# Machine-learning estimates for materials that may not exist (not simulated directly)

We ran ML-r2SCAN+U on the cobalt nickel bismuth oxide CoNiBi4O8 (P42/mbc, #135) (at a temperature of 300 K) and found that its κ_L (isotopically pure) is 2.6 W/(m K).
When SnGeWO6 (P42nm) (at 300 K) is calculated with ML-r²SCAN, the κ_L (isotopically pure) is 15 W/(m K).